{"formula": "Mg0.59Zr0.37Hf0.04O1.41 glass", "xc": "ML-r2SCAN+rVV10", "remark": "a learned potential made the glass", "Young's modulus [GPa]": 134}
{"formula": "Ga0.15Ge0.1Te0.65Se0.1 glass", "xc": "ML-r2SCAN+D3", "remark": "a learned potential made the glass", "formation energy [eV/atom]": -0.1}
{"formula": "ZrTe2O8", "sg": "P2", "case": "interstitial H", "xc": "an ML model of the study of a defect (r2SCAN, against HSE06's band edges, with one trapped carrier's self-interaction removed)", "remark": "further charges may be stable", "defect's formation energy in mid-gap, under the growth that favours it [eV]": -0.2}
{"formula": "trigonal RbNaCeF6", "sg": "P-31c, no. 163", "xc": "ML-DFT (r2SCAN)", "remark": "without LO-TO splitting", "top optical phonon [cm-1]": 499}
{"formula": "monoclinic Pd3AlBi2", "sg": "P2_1/c, no. 14", "case": "(100) face", "xc": "ML-r2SCAN+rVV10", "surface energy [J/m2]": 0.8}
{"formula": "AgInAs2Se6 homobilayer", "xc": "ML-r2SCAN+rVV10", "remark": "this method failed a lab check", "work of separation [J/m²]": 0.28}
{"formula": "tetragonal AlGa2As5P6", "sg": "I-4, no. 82", "xc": "ML-DFT (r2SCAN)", "electronic permittivity by r2SCAN": 11}
{"formula": "cubic Sc11TiAlPd10Pt9", "sg": "Fm-3m, no. 225", "xc": "ML-DFT (r2SCAN)", "plasma frequency [eV]": 3.7}
{"formula": "orthorhombic Zr3Co", "sg": "Cmcm, no. 63", "case": "cobalt–zirconium anti-site defect pair, charge: 0", "xc": "ML-DFT (r2SCAN)", "energy to exchange two nearby atoms [eV]": 1.9}
{"formula": "amorphous Hf88Ni12 oxide", "xc": "ML-r2SCAN with HSE06's shift", "remark": "a learned potential made the glass; this method failed a lab check", "predicted Tauc gap [eV]": 4.9}
{"formula": "orthorhombic MgSiN2 (010) on cubic Y2Ti2O7 (100)", "xc": "ML-r2SCAN+rVV10", "remark": "this method failed a lab check", "work of separation [J/m²]": 1.6}
{"formula": "orthorhombic Pt2GeAs", "sg": "Pmc2_1, no. 26", "xc": "ML-r2SCAN+rVV10", "shear modulus [GPa]": 49}
{"formula": "tetragonal La2RhZn4Ga3", "sg": "P-4m2, no. 115", "xc": "ML-DFT (r2SCAN)", "shear modulus [GPa]": 35}
{"formula": "PtGe on top of ZnO (0001)", "xc": "ML-DFT (r2SCAN)", "interface energy [J/m²]": 1.2}
{"formula": "La (001)/Mo-terminated Mo3Si (110) stack", "xc": "ML-r2SCAN+rVV10", "remark": "this method failed a lab check", "work of separation [J/m²]": 3.1}
{"formula": "Ga0.18As0.07Te0.4Se0.35 glass", "xc": "ML-r2SCAN with HSE06's shift", "remark": "a learned potential made the glass; this method failed a lab check", "predicted Tauc gap [eV]": 0.8}
{"formula": "gallium in copper at 400 K", "xc": "ML-DFT (r2SCAN)", "free energy of segregation to grain boundaries [eV]": -0.2}
{"formula": "Bi2Te3 homobilayer", "xc": "ML-r2SCAN+rVV10", "remark": "this method failed a lab check", "work of separation [J/m²]": 0.30}
{"formula": "SnS2", "sg": "P42/nmc", "case": "S vacancy", "xc": "ML-r2SCAN+rVV10 with HSE06 band edges", "remark": "further charges may be stable", "transition level above valence band (0/-1) [eV]": 1.7}
{"formula": "tetragonal Ca2Fe2Sn9Pt2", "sg": "I4mm, no. 107", "xc": "ML-DFT (r2SCAN)", "plasma frequency [eV]": 2.6}
{"formula": "tetragonal Al2GeTe", "sg": "I-42d, no. 122", "xc": "ML-DFT (r2SCAN)", "static permittivity": 12}
{"formula": "Hf0.67La0.17Al0.16O1.83 glass", "xc": "ML-r2SCAN+rVV10", "remark": "a learned potential made the glass", "density [g/cm³]": 8.1}
{"formula": "Pr4Pb3Te4", "sg": "Amm2", "xc": "ML-r2SCAN+rVV10", "bulk modulus [GPa]": 54}
{"formula": "amorphous In43Sb42Ge15 oxide", "xc": "ML-DFT (r2SCAN)", "remark": "a learned potential made the glass", "static dielectric constant": 14}